Machine-learning estimates, not calculations

{"formula": "ferroelectric orthorhombic HfO2", "case": "complex formed by substitutional Sr on the Hf site and interstitial vanadium", "xc": "ML-predicted DFT-HSE06", "binding energy (Sr(Hf)⁻² + vanadium(i)⁺¹ -> (Sr(Hf)–vanadium(i))⁻¹, energy released on pairing) [eV]": 0.78}